Crystal & Symmetry & Case & Method & Heat of solution from its element [eV] \\
\hline
Zn & P63/mmc & dilute Sn solute & ML-r2SCAN & 0.8 \\
Sn & I4$_1$/amd & dilute solid solution of barium & ML-r2SCAN & -1.2 \\
Ga & Fm-3m & dilute P solute & ML-r2SCAN & 0.7 \\
Re & P6$_3$/mmc & dilute solid solution of titanium & ML-r2SCAN & -0.5 \\
La & P6$_3$/mmc & dilute solid solution of copper & ML-r2SCAN & 0.4 \\
Au & - & dilute solid solution of iridium & ML-r2SCAN & 1.3 \\
Cu & - & dilute solid solution of strontium & ML-r2SCAN & 3.0 \\
bcc Al & - & dilute solid solution of zirconium & ML-r2SCAN & -1.2 \\
W & Pm$\bar{3}$n & dilute solid solution of aluminum & ML-r2SCAN & 0.0 \\
Sc & Im$\bar{3}$m & dilute solid solution of nickel & ML-r2SCAN & -0.1 \\
Ba & P63/mmc & dilute Ti solute & ML-r2SCAN & 1.3 \\
As & R$\bar{3}$m & dilute solid solution of platinum & ML-r2SCAN+rVV10 & 0.0 \\
Ir & Fm-3m & dilute Ag solute & ML-r2SCAN & 1.6 \\
Hf & Pm$\bar{3}$n & dilute solid solution of molybdenum & ML-r2SCAN & 0.8 \\
Sb & R$\bar{3}$m & dilute solid solution of germanium & ML-r2SCAN+rVV10 & 0.3 \\
Rh & Fm-3m & dilute Ni solute & ML-r2SCAN & 0.2 \\
Ti & P6$_3$/mmc & dilute solid solution of bismuth & ML-r2SCAN & -0.4 \\
Zr & P6$_3$/mmc & dilute solid solution of titanium & ML-r2SCAN & 0.3 \\
V & Im$\bar{3}$m & dilute solid solution of bismuth & ML-r2SCAN & 0.6 \\